Surrogate-model predictions

Compound & Functional & Remark & Ideal work of separation [J/m²] \\
\hline
tantalum diarsenide (10-1) on top of terbium nitride (100) & surrogate r2SCAN+rVV10 & this method failed a lab check: work of separation & 1 \\
indium monotelluride (110) on top of zinc metagermanate (0001) & surrogate r2SCAN+rVV10 & this method failed a lab check: work of separation & 0.7 \\
TbMg(110) on top of magnesium germanium nitride (100) & surrogate r2SCAN+rVV10 & this method failed a lab check: work of separation & 2.3 \\
aluminum(111) coating on Sn-ended zirconium tin carbide (0001) & surrogate r2SCAN+rVV10 & this method has passed no lab check, and failed one on pairs that react & 1.8 \\
actinium(110) on top of chromium(110) & surrogate r2SCAN+rVV10 & - & 2.2 \\
I41/amd Sn(110) on P4/nmm LaOF(001) & surrogate r2SCAN+rVV10 & this method failed a lab check: work of separation & 0.6 \\
PZT 50/50 (110) [perovskite (100)] on top of iron diphosphide (101) & surrogate r2SCAN+rVV10 & - & 1.7 \\
molybdenum(110) on top of TiTc(110) & surrogate r2SCAN+rVV10 & - & 6.4 \\
P-3m1 Co2AlSi2(01-11) on Pm-3m ZrRh3(100) & surrogate r2SCAN+rVV10 & - & 4.9 \\
palladium diantimonide (110) on top of strontium selenide (100) & surrogate r2SCAN+rVV10 & this method failed a lab check: work of separation & 0.6 \\
Cmcm TiSi2(001) on Im-3m Li(111) & surrogate r2SCAN+rVV10 & - & 1.8 \\
Ti3Ge(101) on top of PtSn2(110) & surrogate r2SCAN+rVV10 & - & 2.4 \\
HfIr3(110) on top of BaPdS2(010) & surrogate r2SCAN+rVV10 & this method failed a lab check: work of separation & 2.2 \\
palladium monotelluride (0001) on top of copper(110) & surrogate r2SCAN+rVV10 & - & 2.8 \\
TiGa3(101) on top of barium nickelate (10-10) & surrogate r2SCAN+rVV10 & this method failed a lab check: work of separation & 2.2 \\
MgAg(100) on top of silica(100) (I-42d) & surrogate r2SCAN+rVV10 & this method failed a lab check: work of separation & 2.3 \\